Machine-learning estimates for real and hypothetical materials (not calculations).

Al1 Co1 O3 [Pnma], neutral O vacancy (VO), O-rich by ML-r2SCAN → formation enthalpy 4.28 eV
Al2 Au1 Pd1 [P4/mmm] by ML-r2SCAN → enthalpy of formation -0.58 eV/atom
Al1 N1 O4 [Pcca] by ML-r²SCAN+rVV10 → enthalpy of formation -1.46 eV/atom
C2 Ta1 Ti2 [P-3m1] by ML-PBEsol → rigidity modulus 105 GPa
RbOH (001) [P4/nmm] with a Ta2B (001) overlayer by ML-r²SCAN+rVV10 with HSE06 band edges (remark: this method failed a lab check) → n-type SBH 1.18 eV
amorphous arsenic-antimony-sulfur (31 at.% As, 8 at.% Sb and 61 at.% S) by ML-r²SCAN+rVV10 (remark: a learned potential made the glass) → formation energy -0.08 eV/atom
Cu(001) on ZnAl2O4(001) (spinel structure) by ML-r²SCAN+rVV10 with HSE06 band edges → n-type SBH 2.42 eV
Pu2I3Br3 [P-62m] by ML-r²SCAN+U+rVV10 → electron band mass 18.7 mₑ